Machine-learning estimates, not calculations

Be on Al's site next to Sn on Al's site in zinc-blende AlAs (F-43m) was studied in ML-hybrid DFT (HSE06), where its association energy (positive if bound) for Fermi energy at mid-gap equals 0.39 eV.
Within estimated DFT (r2SCAN), Lu migration by the vacancy mechanism in BeO (P63mc) (wurtzite, on Be's site, paired with a vacancy of Be, charge -1) is found to have a migration barrier of 2.51 eV.
Within ML-hybrid DFT (HSE06), the O-As pair (O_P–As_In) in zincblende indium phosphide is found to have an association energy (positive if bound) for neutral pair from neutral constituents of 1.18 eV.
Within ML-estimated hybrid DFT (HSE06), Ca on W's site next to interstitial Ni in 2H-WS2 (P63/mmc) is found to have an association energy (positive if bound) for Fermi energy at the valence band edge of 0.87 eV.
The Co-N pair (Co_i–N_Si) in 4H-silicon carbide was studied in surrogate hybrid DFT (HSE06), where its association energy (positive if bound) for N_Si′ + Co_i^× → (N_Si-Co_i)′ equals 1.96 eV.
Li migration by the vacancy mechanism in Ru (P63/mmc) (hcp, on Ru's site, paired with a vacancy of Ru) was studied in ML-DFT (r2SCAN), where its migration barrier equals 1.89 eV.
Within ML-hybrid DFT (HSE06), the Cl-Ca pair (Cl_S–Ca_Mo) in 2H-molybdenum disulfide (#194) (remark: shallow levels aren't counted) is found to have a trap level Et − Ev (-/0) of 0.24 eV.
Within ML-hybrid DFT (HSE06), the C-Be pair (C_Zr–Be_Zr) in monoclinic zirconia (#14) is found to have an association energy (positive if bound) for Fermi energy at the conduction band edge of -0.65 eV.
Cr interstitial migration in wurtzite gallium nitride (singly positive) was studied in ML-estimated DFT (r2SCAN), where its migration barrier equals 1.37 eV.
The Hf-C pair (Hf_La–C_La) in hexagonal lanthanum oxide (#164) was studied in estimated hybrid DFT (HSE06), where its association energy (positive if bound) for C_La^••• + Hf_La^• → (C_La-Hf_La)^•••• equals 0.45 eV.
Y on Hf's site next to interstitial F in HfSiO4 (I41/amd) was studied in ML-estimated hybrid DFT (HSE06) (remark: shallow levels aren't counted), where its trap level Et − Ev (2-/-) equals 2.05 eV.
The O-Be pair (O_i–Be_Y) in cubic yttrium oxide was studied in ML-estimated hybrid DFT (HSE06) (remark: shallow levels aren't counted), where its trap depth Ec − Et (3-/-) equals 3.16 eV.